Surrogate-model predictions

{"formula": "monoclinic Ga₂O₃", "case": "Si-Ca pair (Si_Ga–Ca_Ga)", "xc": "ML-estimated hybrid DFT (HSE06)", "remark": "shallow levels aren't counted", "trap level Et − Ev (+/0) [eV]": 0.53}
{"formula": "monoclinic HfO₂", "sg": "P2₁/c", "case": "La-B pair (La_Hf–B_Hf)", "xc": "ML-hybrid DFT (HSE06)", "remark": "shallow levels aren't counted", "trap level Et − Ev (0/-) [eV]": 1.45}
{"formula": "β-Si₃N₄", "case": "Sn-Na pair (Sn_Si–Na_Si)", "xc": "ML-estimated hybrid DFT (HSE06)", "remark": "shallow levels aren't counted", "trap level Et − Ev (+/0) [eV]": 0.45}
{"formula": "GaN", "case": "Co-vacancy pair (Coᵢ–V_N)", "xc": "ML-hybrid DFT (HSE06)", "remark": "shallow levels aren't counted", "trap level Et − Ev (+/0) [eV]": 2.63}
{"formula": "alpha-Al₂O₃", "sg": "R3̄c", "case": "Te-Sc pair (Te_O–Sc_Al)", "xc": "ML-estimated hybrid DFT (HSE06)", "remark": "shallow levels aren't counted", "trap level Et − Ev (3+/2+) [eV]": 0.8}
{"formula": "α-quartz SiO₂", "sg": "P3₂21", "case": "Be-B pair (Be_Si–B_Si)", "xc": "ML-hybrid DFT (HSE06)", "remark": "shallow levels aren't counted", "trap level Et − Ev (2-/3-) [eV]": 4.97}
{"formula": "cubic ZnS", "case": "Ti-Ag pair (Ti_Zn–Ag_Zn)", "xc": "ML-estimated hybrid DFT (HSE06)", "remark": "shallow levels aren't counted", "trap level Et − Ev (0/-) [eV]": 2.54}
{"formula": "Si", "case": "Pd-Au pair (Pd_Si–Au_Si)", "xc": "ML-predicted hybrid DFT (HSE06)", "remark": "shallow levels aren't counted", "trap level Et − Ev (0/-) [eV]": 0.6}
{"formula": "GaP", "case": "vacancy-C pair (V_Ga–C_Ga)", "xc": "ML-hybrid DFT (HSE06)", "remark": "shallow levels aren't counted", "trap level Et − Ev (+/0) [eV]": 0.05}
{"formula": "2H-MoS₂", "case": "F-Br pair (F_S–Br_S)", "xc": "ML-estimated hybrid DFT (HSE06)", "remark": "shallow levels aren't counted", "trap level Et − Ev (2+/+) [eV]": 0.17}
{"formula": "BN", "sg": "F-43m", "case": "F on N's site next to S on N's site", "xc": "ML-hybrid DFT (HSE06)", "remark": "shallow levels aren't counted", "trap level Et − Ev (3+/2+) [eV]": 2.49}
{"formula": "monoclinic HfZrO₄", "sg": "Pc", "case": "C-Be pair (C_Hf–Be_Hf), modeled as an ordered alloy", "xc": "ML-predicted hybrid DFT (HSE06)", "remark": "shallow levels aren't counted", "trap level Et − Ev (+/0) [eV]": 1.04}